Machine-learning estimates, not calculations

Ti on Hf's site next to W on Hf's site in monoclinic HfO2 (space group P21/c) was studied in ML-predicted HSE06 (remark: shallow levels aren't counted), where its transition level above valence band (+2/+1) equals 2.9 eV.